Properties predicted by machine learning.

We ran ML-DFT-r2SCAN on SnNi$_2$ (Pnnm) and found that its elastic constant (C66) is 64 GPa.

We ran ML-DFT-r2SCAN on TaV$_6$Ge$_9$Ir$_7$ (Cmcm) and found that its elastic constant (C66) is 89 GPa.

We ran ML-r2SCAN+rVV10 and r2SCAN on HgBe$_2$SeS$_2$ (Cmc2$_1$) and found that its elastic constant (C66) is 38 GPa.

When Ba3SrGe8O18F4 (P-1) is calculated with ML-DFT-r2SCAN, the elastic constant (C66) is 32 GPa.

When Mg7TiCu4Pt4 (P-42m) is calculated with ML-DFT-r2SCAN, the elastic constant (C66) is 51 GPa.

When SrAuSi$_6$ (P2/m) is calculated with ML-DFT-r2SCAN, the elastic constant (C66) is 49 GPa.

When MgSnBi2 intermetallic (P4/mmm, no. 123) is calculated with ML-r2SCAN+rVV10, the elastic constant (C66) is 15 GPa.

We ran ML-DFT-r2SCAN on La$_2$Co$_3$ZnGa$_4$ (P$\bar{4}$m2) and found that its elastic constant (C66) is 30 GPa.

When IrCu4Ru5 (Pnma) is calculated with ML-DFT-r2SCAN, the elastic constant (C66) is 132 GPa.

We ran ML-DFT-r2SCAN on Co$_5$NdPt$_6$ (Pc) and found that its elastic constant (C66) is 69 GPa.

We ran ML-DFT-r2SCAN on Ba$_8$Mg$_2$Au (C2/m) and found that its elastic constant (C66) is 7 GPa.

We ran ML-DFT-r2SCAN on Bi3AgSn3 (C2/m) and found that its elastic constant (C66) is 15 GPa.

We ran ML-r2SCAN+rVV10 on Cu$_2$TaSe$_6$ (C2/m) and found that its elastic constant (C66) is 12 GPa.

We ran ML-DFT-r2SCAN on Mg2NiRh (P4/mmm) and found that its elastic constant (C66) is 74 GPa.

We ran ML-DFT-r2SCAN on Y$_3$AlIn$_6$F$_{28}$ (C2/m) and found that its elastic constant (C66) is 23 GPa.

When ScPd$_3$P (P4mm) is calculated with ML-DFT-r2SCAN, the elastic constant (C66) is 75 GPa.

When Ba$_8$Fe$_3$Ru$_6$Rh$_3$O$_4$ (P4mm) is calculated with ML-DFT-r2SCAN, the elastic constant (C66) is 39 GPa.

When Ti$_2$(CN$_2$)N$_2$ (C2/m) is calculated with ML-r2SCAN+rVV10, the elastic constant (C66) is 59 GPa.

We ran ML-r2SCAN+rVV10 on CuSe (Pmmn) and found that its elastic constant (C66) is 20 GPa.

We ran ML-DFT-r2SCAN on Hf$_4$NbPt$_5$ (P4/mmm) and found that its elastic constant (C66) is 49 GPa.

We ran ML-DFT-r2SCAN on YMg$_6$Ti (P4/mmm) and found that its elastic constant (C66) is 28 GPa.

When NiCuO$_2$ (Cmcm) is calculated with ML-DFT-r2SCAN, the elastic constant (C66) is 44 GPa.

We ran ML-DFT-r2SCAN on Ag$_2$GeSeS$_2$ (Cmc2$_1$) and found that its elastic constant (C66) is 13 GPa.

We ran ML-DFT-r2SCAN on Mg$_2$Pd$_3$Ga$_4$Ge (P$\bar{4}$m2) and found that its elastic constant (C66) is 23 GPa.

When GdTm2ScTiIr2O12 (P42/n) is calculated with ML-DFT-r2SCAN, the elastic constant (C66) is 94 GPa.

We ran ML-DFT-r2SCAN on stannite MgCu$_2$SnS$_4$ and found that its elastic constant (C66) is 42 GPa.

We ran ML-DFT-r2SCAN on Ti$_3$S (I$\bar{4}$) and found that its elastic constant (C66) is 81 GPa.

When Pd$_3$Cu$_4$Zn$_2$ (C2/m) is calculated with ML-DFT-r2SCAN, the elastic constant (C66) is 81 GPa.

When BaPr$_2$Lu$_2$O$_7$ (Cmc2$_1$) is calculated with ML-r2SCAN+rVV10, the elastic constant (C66) is 60 GPa.

We ran ML-DFT-r2SCAN on Ti$_2$RhB$_{10}$ (Pbam) and found that its elastic constant (C66) is 209 GPa.

When Hf$_4$Ti$_{15}$Fe$_{10}$Mo$_6$ (C2/m) is calculated with ML-DFT-r2SCAN, the elastic constant (C66) is 61 GPa.

We ran ML-r2SCAN+rVV10 on Ca$_3$SnSe$_4$ (P4/mmm) and found that its elastic constant (C66) is 53 GPa.